La2Te5O13 (P-1) / ML-r²SCAN+rVV10 shifted to the HSE06 gap / Abbe number (ν_d): 25.0
BaBi2PdO6 (R3) / ML-r2SCAN meta-GGA / E_coh: 4.12 eV atom⁻¹